| Crystal | Symmetry | Theory | Vibrational free energy F<sub>vib</sub> at T = 200 K [meV atom⁻¹] |
|---|---|---|---|
| SrAgScS3 | P21/m | ML-r2SCAN | 8.5 |
| Ag2BeSiTe4 | I-4 | ML-r²SCAN+rVV10 | -2.9 |
| Al<sub>2</sub>Ba<sub>3</sub>Na<sub>2</sub>F<sub>14</sub> | I2<sub>1</sub>3 | ML-r2SCAN | 33.7 |
| Ag2BeZrSe2S2 | C2 | ML-r²SCAN+rVV10 | 6.8 |
| Zr<sub>7</sub>Mg<sub>2</sub>O<sub>16</sub> | R-3 | ML-r2SCAN | 60.7 |
| Pr6RhO12 | R-3 | ML-r2SCAN | 40.8 |
| Nb<sub>6</sub>U<sub>2</sub>Te<sub>3</sub>Se<sub>12</sub>O | P2<sub>1</sub> | ML-r²SCAN+rVV10 | 6.5 |
| CdCu2HgGeTe5 | Cm | ML-r2SCAN | -18.5 |